Surrogate-model predictions

wurtzite AlN [P63mc], C on N's site next to interstitial vanadium (V, which isn't a vacancy) by ML-predicted hybrid DFT (HSE06) -> binding energy (positive if they attract) (C_N(-1) + vanadium_i(0) → C_N–vanadium_i(-1)) 0.46 eV